Estimates, from a fitted model

# ML-estimated κ_L [W/(m K)]; ML-estimated melting point T_m [kelvin]
Sr$_{0.0564}$Eu$_{0.8836}$Fe$_4$Sb$_{12.08}$ = 1.60 1152
Y2AlNi [Fm-3m] = 3.93 1290
Rb$_2$ZnSiTe$_4$ = 0.64 986
Ge0.16W0.84S2 = 22.4 1536
YCo4P12 = 10.8 1572
Ni$_{20}$Zn$_3$P$_6$ [Fm$\bar{3}$m] = 3.19 1379
Sc$_3$Si$_{0.85}$Zr$_{0.15}$S$_2$ = 9.8 2253
SnCdSbP = 3.51 834
KCuP = 2.84 987
Cu$_{0.01}$Bi$_2$S$_{2.7}$Se$_{0.3}$ = 0.80 1001
YbHg2Sb2 [P-3m1] = 1.26 909
LaSiRh$_3$ = 5.2 1767
InPS = 3.70 1079
Mn3Cu0.23P0.77 = 6.2 1405
Cu$_{0.0025}$Ag$_{0.0075}$Bi$_2$S$_3$ = 0.99 1038
CeAgSi2 = 3.67 1577